At the ML-r2SCAN+rVV10 with HSE06 band edges level, LaZn5(10-10)/c-BN(100) (remark: this method failed a lab check) shows an electron barrier of 3.2 eV.
At the ML-r2SCAN+rVV10 with HSE06 band edges level, Im-3m Nb(111) on I41/a BaMoO4(001) (remark: this method failed a lab check) shows an electron barrier of 0.7 eV.
At the ML-r2SCAN+rVV10 with HSE06 band edges level, HoTl(110)/Pb2OClF(001), fit 4 (remark: this method failed a lab check; 4f levels left out) shows an electron barrier of 0.3 eV.
At the ML-r2SCAN+rVV10 with HSE06 band edges level, Au(110)/YTaO4(001) (remark: this method failed a lab check) shows an electron barrier of 1.6 eV.
According to ML-r2SCAN+rVV10 with HSE06 band edges, RhSi(100)/WO3(001) (remark: this method failed a lab check) has an electron barrier of -0.6 eV.
At the ML-r2SCAN+rVV10 with HSE06 band edges level, TmTl(110)/LaOS(110) (remark: this method failed a lab check; 4f levels left out) shows an electron barrier of 1.0 eV.
At the ML-r2SCAN+rVV10 with HSE06 band edges level, FePt(001)/hexagonal LuS(0001) (remark: this method failed a lab check) shows an electron barrier of 1.1 eV.
At the ML-r2SCAN+rVV10 with HSE06 band edges level, Ti5Al2C3(0001)/triclinic HfZrO4(101) [baddeleyite (-101)] (remark: this method failed a lab check) shows an electron barrier of 0.7 eV.
According to ML-r2SCAN+rVV10 with HSE06 band edges, FeNi(101)/SrTiO3(110), fit 2 (remark: this method failed a lab check) has an electron barrier of 0.1 eV.
According to ML-r2SCAN+rVV10 with HSE06 band edges, Fm-3m Ni(100) on Fm-3m Ba2MgWO6(110) (remark: this method failed a lab check) has an electron barrier of 0.6 eV.
According to ML-r2SCAN+rVV10 with HSE06 band edges, IrO2(100)/BaAgP(10-10) (remark: this method failed a lab check) has an electron barrier of 0.8 eV.
According to ML-r2SCAN+rVV10 with HSE06 band edges, Fm-3m Al(111) on Fm-3m MgS(100) (remark: this method failed a lab check) has an electron barrier of 1.4 eV.
At the ML-r2SCAN+rVV10 with HSE06 band edges level, AuZn(110)/LaAsTe(100) (remark: this method failed a lab check) shows an electron barrier of 0.3 eV.
According to ML-r2SCAN+rVV10 with HSE06 band edges, CuAl2(110)/CaGe2O5(010) (remark: this method failed a lab check) has an electron barrier of 0.4 eV.
According to ML-r2SCAN+rVV10 with HSE06 band edges, Ti5Si3(10-11)/CdAs2O6(10-12) (remark: this method failed a lab check) has an electron barrier of 0.0 eV.
According to ML-r2SCAN+rVV10 with HSE06 band edges, R-3m Bi(01-12) on Fm-3m BaO(100) (remark: this method failed a lab check) has an electron barrier of 1.4 eV.
According to ML-r2SCAN+rVV10 with HSE06 band edges, TaN(10-10) (P-62m)/CaO2(001) (remark: this method failed a lab check) has an electron barrier of 3.2 eV.
At the ML-r2SCAN+rVV10 with HSE06 band edges level, PtCoO2(01-12)/CuGaO2(11-20) (remark: this method failed a lab check) shows an electron barrier of 1.3 eV.
At the ML-r2SCAN+rVV10 with HSE06 band edges level, PaAs2(001)/ZnCr2O4(111), fit 3 (remark: this method failed a lab check) shows an electron barrier of 2.0 eV.
According to ML-r2SCAN+rVV10 with HSE06 band edges, Fm-3m Al(111) on Fm-3m Tl2PtCl6(111) (remark: this method failed a lab check) has an electron barrier of 0.4 eV.
At the ML-r2SCAN+rVV10 with HSE06 band edges level, Pd(110)/CuAlTe2(110) (remark: this method failed a lab check) shows an electron barrier of 1.4 eV.
At the ML-r2SCAN+rVV10 with HSE06 band edges level, Cu(100)/Nd2O3(0001) (remark: this method failed a lab check; 4f levels left out) shows an electron barrier of 2.0 eV.
At the ML-r2SCAN+rVV10 with HSE06 band edges level, HfN(100)/SrO(100) (remark: this method failed a lab check) shows an electron barrier of 0.2 eV.
At the ML-r2SCAN+rVV10 with HSE06 band edges level, Y2BiO2(001)/rhombohedral As2Te3(0001) (remark: this method failed a lab check) shows an electron barrier of -0.2 eV.
According to ML-r2SCAN+rVV10 with HSE06 band edges, C2/m Ni3Sn4(20-1) on P63/mmc BN(0001) (remark: this method failed a lab check) has an electron barrier of 2.8 eV.
At the ML-r2SCAN+rVV10 with HSE06 band edges level, P-6m2 WC(10-11) on Fm-3m BaF2(111) (remark: this method failed a lab check) shows an electron barrier of 2.2 eV.
At the ML-r2SCAN+rVV10 with HSE06 band edges level, P-62m TaN(10-10) on P63/mmc InSe(0001) (remark: this method failed a lab check) shows an electron barrier of 0.4 eV.
At the ML-r2SCAN+rVV10 with HSE06 band edges level, HoAs(100)/monoclinic HfO2(10-1), fit 2 (remark: this method failed a lab check; 4f levels left out) shows an electron barrier of 1.9 eV.
At the ML-r2SCAN+rVV10 with HSE06 band edges level, C2/m TaAs2(10-1) on P42/nmc ScO2(001) (remark: this method failed a lab check) shows an electron barrier of 2.0 eV.
According to ML-r2SCAN+rVV10 with HSE06 band edges, RuAl(100)/Mg2Sn(111) (remark: this method failed a lab check) has an electron barrier of 0.0 eV.
At the ML-r2SCAN+rVV10 with HSE06 band edges level, NbB(001)/SrCuAs(10-10) (remark: this method failed a lab check) shows an electron barrier of 0.5 eV.
According to ML-r2SCAN+rVV10 with HSE06 band edges, Au(100)/InGaO3(10-12) (remark: this method failed a lab check) has an electron barrier of 0.1 eV.